Estimates, from a fitted model

Table. ML-estimated Debye temperature [K].
Eu3B2Mn5.95Co1.05 is 291
OsNb2 is 387
PrSb12Pt4 is 214
Ti0.778Zr0.2576Ta0.0224Al0.942 (space group P4/mmm) is 479
CuSbS is 255
Hf0.85Ga0.15 is 244
CaEu2N2 is 304
Li2ZnGe3S8 is 298
GdSbTe is 225
Se3(B3Ru4)2 is 394
ScSiTe3 is 193
SrPtZn2 is 218
Ba3Nb3VO11 is 445
Mo5Si0.45P2.55 is 448
Zr3Al0.8Ga0.2 is 339
ScIn0.99Sb0.01Au2 is 192
ZnMoS4 is 242
SmZnSn is 286
K2CoAs2 is 202
La7Co2Zn (space group P4/mbm) is 165
Ta2In8Rh is 197
TmO2 is 418
Mg3Pb2 is 197
Zn0.03RuIn2.97 is 267
BaBeLa2S5 (space group P21/c) is 296
Tb2VO2 is 361
GdFe9Si4 is 478
LaCu0.2425Cd0.7275Sb2 is 220
BaSb2Au is 191
MnSnSb2 is 218
SmTlO2 is 240
Ba3(Si3Fe4)2 is 346